According to ML-DFT-r2SCAN, Cu3BS4 (I-42m) has an estimated band gap E_g of 0.0 eV.
According to ML-TASK, Zn3WN4 (Pbca) has an estimated band gap E_g of 3.3 eV.
According to ML-DFT-r2SCAN, Mn5B3 (P-4m2) has an estimated band gap E_g of 0.0 eV.
At the ML-r²SCAN+rVV10 level, Li3NaAg2As2 (Pm) shows an estimated band gap E_g of 0.3 eV.
At the ML-DFT-r2SCAN level, ZrAl3Si (Cm) shows an estimated band gap E_g of 0.0 eV.
At the ML-DFT (LDA) level, Rb2LiSi4As5Se2 (Cmc21) shows an estimated band gap E_g of 1.2 eV.
According to ML-DFT-r2SCAN, CuBe2GaF4 (I-4) has an estimated band gap E_g of 1.1 eV.
At the ML-r²SCAN+U level, Li2CrVO4 (P2/m) shows an estimated band gap E_g of 1.1 eV.
According to ML-DFT-r2SCAN, BaCa2(O2)3 (P-1) has an estimated band gap E_g of 3.4 eV.
At the ML-DFT-r2SCAN level, K2MoO5 (C2/c) shows an estimated band gap E_g of 3.4 eV.
At the ML-DFT-r2SCAN level, GaFeCo3Pt3Rh4 (I4mm) shows an estimated band gap E_g of 0.0 eV.
At the ML-r²SCAN+rVV10 level, Mg6Zn3Cd3Se8S4 (I-42m) shows an estimated band gap E_g of 2.3 eV.